formula; symmetry; case; theory; remark; result
(011̄2) Cd₄Nb₂O₉ surface; P3c1; from the bulk band edges; ML-HSE; -; valence band maximum below the vacuum level 7.1 eV
β-Al0.75Ga1.25O3/β-Al0.5In0.5GaO3 on β-Al1.5Ga0.5O3(010); -; -; an ML model of a dielectric-dependent hybrid + SOC; this method failed a lab check; conduction band step from β-Al₀.₇₅Ga₁.₂₅O₃ to β-Al₀.₅In₀.₅GaO₃ -1.1 eV